Estimated by a model fitted to DFT

When P63mc GaN(11-20) covered by I4/mcm Nb5Si3(101) is calculated with ML-estimated r2SCAN+rVV10 (remark: this method failed a lab check: work of separation), the separation work is 2.8 J m-2.

We ran ML-estimated r2SCAN+rVV10 on Fm-3m SrSe(100) covered by I-42d CuAlTe2(001) and found that its separation work is 0.3 J m-2.

When C2/m Y2Si2O7(110) covered by Im-3m Mo(100) is calculated with ML-estimated r2SCAN+rVV10 (remark: this method failed a lab check: work of separation), the separation work is 1.7 J m-2.

We ran ML-estimated r2SCAN+rVV10 on P-6m2 ZrTe(11-20) on I41/amd YSi2(103) and found that its separation work is 1.5 J m-2.

We ran ML-estimated r2SCAN+rVV10 on Pnma ThSe2(101) on I4/mmm Sm2O2Te(101) and found that its separation work is 0.6 J m-2.

When ZrO2(001) (baddeleyite type) covered by Li(110) is calculated with ML-estimated r2SCAN+rVV10 (remark: this method failed a lab check: a work of adhesion's change between two substrates), the ideal work of separation (W_sep) is 1.5 J m-2.

When Cd(0001) on ZrSiO4(100) (zircon structure) is calculated with ML-estimated r2SCAN+rVV10 (remark: this method failed a lab check: a work of adhesion's change between two substrates), the ideal work of separation (W_sep) is 0.5 J m-2.

When I4/mmm K2MgH4(001) covered by Fm-3m CaSe(100) is calculated with ML-estimated r2SCAN+rVV10, the separation work is 0.5 J m-2.

When Fm-3m Rb2O(110) covered by P213 RhSi(110) is calculated with ML-estimated r2SCAN+rVV10 (remark: this method failed a lab check: work of separation), the separation work is 2 J m-2.

We ran ML-estimated r2SCAN+rVV10 on P63/m Sr3GaN3(0001) covered by Pnnm Zr2Se(010) (remark: this method failed a lab check: work of separation) and found that its separation work is 2.1 J m-2.

When P21/c Pt5Se4(001) covered by I4/mcm CoSn2(110) is calculated with ML-estimated r2SCAN+rVV10, the separation work is 1.2 J m-2.

When Pm-3m ThRh3(110) on I4/mcm Nb5Ge3(110) is calculated with ML-estimated r2SCAN+rVV10, the separation work is 4.8 J m-2.